Surrogate-model predictions

* tetragonal In (001) with a tetragonal Co$_{2}$B (101) overlayer: ML-r2SCAN+rVV10 work of separation per unit area 2.5 J/m2
* tetragonal NiF$_{2}$ (110) with a cubic TiIr$_{3}$ (110) overlayer: ML-r2SCAN+rVV10 (remark: this method failed a lab check: work of separation) work of separation per unit area 1.4 J/m2
* tetragonal Zr$_{2}$Ni (110) with a cubic Al (111) overlayer: ML-r2SCAN+rVV10 work of separation per unit area 3.2 J/m2
* tetragonal Ba$_{4}$Sb$_{2}$O (101) with a cubic NbIr$_{3}$ (111) overlayer: ML-r2SCAN+rVV10 (remark: this method failed a lab check: work of separation) work of separation per unit area 1.7 J/m2
* orthorhombic CsCuO (110) with a cubic LaB$_{6}$ (111) overlayer: ML-r2SCAN+rVV10 (remark: this method failed a lab check: work of separation) work of separation per unit area 0.5 J/m2
* tetragonal Mo$_{2}$N (001) with a cubic CoAl (110) overlayer: ML-r2SCAN+rVV10 work of separation per unit area 3.4 J/m2
* Fe (110) on a PtSi (210) (MnP type) substrate: ML-r2SCAN+rVV10 (remark: this method has passed no lab check, and failed one on pairs that react) interface separation energy 3.1 J/m2
* rhombohedral KPrO$_{2}$ (10$\bar{1}$4) with a cubic LaPb$_{3}$ (110) overlayer: ML-r2SCAN+rVV10 (remark: this method failed a lab check: work of separation) work of separation per unit area 0.6 J/m2
* orthorhombic Sr$_{3}$SiO (100) with a tetragonal ZrO$_{2}$ (100) overlayer: ML-r2SCAN+rVV10 work of separation per unit area 1.1 J/m2
* monoclinic InGa$_{3}$N$_{4}$ (010) [wurtzite (11-20)] with a rhombohedral Ti$_{2}$O$_{3}$ (01$\bar{1}$2) overlayer: ML-r2SCAN+rVV10 (remark: this method failed a lab check: work of separation) work of separation per unit area 2.7 J/m2
* cubic RuGe (100) with an orthorhombic Mo$_{2}$C (111) overlayer: ML-r2SCAN+rVV10 (remark: this method failed a lab check: work of separation) work of separation per unit area 3.9 J/m2
* La (111) on a Ni$_{2}$Si (210) (Co2Si type) substrate: ML-r2SCAN+rVV10 (remark: this method has passed no lab check, and failed one on pairs that react) interface separation energy 3 J/m2
* orthorhombic FeSe$_{2}$ (001) with a trigonal HfS$_{2}$ (0001) overlayer: ML-r2SCAN+rVV10 work of separation per unit area 0.3 J/m2
* cubic Co$_{2}$FeAl (111) with a hexagonal Sm (0001) overlayer: ML-r2SCAN+rVV10 work of separation per unit area 3.8 J/m2
* Pm-3m HfRu(110) on F-43m InSb(110): ML-r2SCAN+rVV10 (remark: this method failed a lab check: work of separation) work of separation per unit area 2.1 J/m2
* tetragonal Nb$_{3}$Si (100) with a tetragonal MnAl (001) overlayer: ML-r2SCAN+rVV10 work of separation per unit area 4.1 J/m2
* cubic TaIr$_{3}$ (100) with a cubic ZrW$_{2}$ (110) overlayer: ML-r2SCAN+rVV10 work of separation per unit area 5.5 J/m2
* tetragonal TaBO$_{4}$ (110) with an orthorhombic Al$_{4}$CO$_{4}$ (010) overlayer: ML-r2SCAN+rVV10 work of separation per unit area 2.1 J/m2
* cubic Ir (110) with a cubic TiRe (111) overlayer: ML-r2SCAN+rVV10 work of separation per unit area 6.8 J/m2
* I4/mmm TiGa3(101) on I-42m Cu2CdSiTe4(110): ML-r2SCAN+rVV10 (remark: this method failed a lab check: work of separation) work of separation per unit area 1.3 J/m2
* SiO$_{2}$ (001) (I$\bar{4}$2d) with a tetragonal In (101) overlayer: ML-r2SCAN+rVV10 (remark: this method failed a lab check: work of separation) work of separation per unit area 1.3 J/m2
* hexagonal Ru$_{7}$B$_{3}$ (11$\bar{2}$0) with a cubic Ta (110) overlayer: ML-r2SCAN+rVV10 work of separation per unit area 6.3 J/m2
* P6/mmm YSi2(11-20) on Fm-3m ScAs(100): ML-r2SCAN+rVV10 work of separation per unit area 0.9 J/m2
* P63/mmc ScAl3C3(0001) on R-3m KDyS2(0001): ML-r2SCAN+rVV10 work of separation per unit area 0.9 J/m2
* Pm-3m ScRh3(100) on I-4 Cu2ZnSnSe4(001): ML-r2SCAN+rVV10 (remark: this method failed a lab check: work of separation) work of separation per unit area 2.7 J/m2
* Pmmn Cu3Ge(100) on P-4m2 AlGaAs2(100) [zincblende (110)]: ML-r2SCAN+rVV10 (remark: this method failed a lab check: work of separation) work of separation per unit area 1.2 J/m2
* C2/m Hf2Te(001) on R-3m LiPb(10-11): ML-r2SCAN+rVV10 work of separation per unit area 1 J/m2
* tetragonal CrO$_{2}$ (100) with a cubic YMg (110) overlayer: ML-r2SCAN+rVV10 work of separation per unit area 4.1 J/m2
* hexagonal TaGe$_{2}$ (10$\bar{1}$0) with a cubic Pb (100) overlayer: ML-r2SCAN+rVV10 work of separation per unit area 1.6 J/m2
* tetragonal BaAu$_{2}$O$_{4}$ (112) with a cubic Mg$_{2}$Sn (110) overlayer: ML-r2SCAN+rVV10 work of separation per unit area 3.7 J/m2
* hexagonal MnTe (0001) with a monoclinic Ir$_{4}$Si$_{5}$ (10$\bar{1}$) overlayer: ML-r2SCAN+rVV10 (remark: this method failed a lab check: work of separation) work of separation per unit area 1.2 J/m2
* hexagonal ZrTe (10$\bar{1}$0) with a hexagonal V$_{2}$GaC (0001) overlayer: ML-r2SCAN+rVV10 work of separation per unit area 2.3 J/m2